Within ML-r2SCAN+rVV10, Rb2AgCrS4 in No. 70 is found to have a shear modulus of 8.8 GPa.
Hf3Zr3In2 in No. 47 was studied in ML-r2SCAN, where its αV/3 at room temperature equals 8.3 ppm/°C.
Within ML-r2SCAN, a-SiO2/(Gd,U)Ox/a-HfO2 (Gd:U = 75:25 in the interlayer) (remark: a learned potential made the glass; this method failed a lab check; the HfO2 is largely crystalline) is found to have a threshold voltage shift of -0.306 V.
The (100) surface of SrCu3Al2 in No. 62 was studied in an ML model of the study of adsorption in HSE06 (starting from r2SCAN+rVV10's structures), where its E_ads of CO (HSE06) equals -1.20 eV.
Within ML-r2SCAN, Zr2Sb3Se in No. 24 is found to have a ΔHf of -0.80 eV atom⁻¹.
Barium dissolved at low concentration in molybdenum (Mo) in No. 229 was studied in ML-r2SCAN, where its enthalpy of solution from the pure element equals 6.23 eV.
Zr_Mo in molybdenum trioxide (MoO3) in No. 62 was studied in an ML model of the study of a defect (r2SCAN, against HSE06's band edges) (remark: further charges may be stable), where its E_f(defect) at EF = (EV + EC)/2 for the most favorable chemical potentials equals 3.46 eV.
melt-quenched amorphous Al0.36Mg0.28Si0.22Ti0.14OxNy (N/(N+O) = 0.28) was studied in ML-r2SCAN (remark: a learned potential made the glass), where its formation energy equals -2.46 eV atom⁻¹.
Within ML-r2SCAN+rVV10, orthorhombic MoO3(100)/NaCl-type NdS(100) (remark: this method failed a lab check) is found to have an ideal work of separation (W_sep) of 2.35 J/m^2.
SiTiCu4ZnAl in No. 123 was studied in ML-r2SCAN, where its compression modulus equals 147 GPa.
The (112) surface of Ni5Ag2 in C2/m was studied in ML-r2SCAN, where its work function equals 4.62 eV.
Y2ThSiON4 in I4/mcm was studied in ML-r2SCAN, where its valence-band hole effective mass equals 0.93 m₀.